Figure 3. Structure of Co4Pr2O9, whose ML-estimated bulk modulus is 199 GPa. Figure 3. Structure of ditantalum silicide, whose ML-estimated bulk modulus is 207 GPa.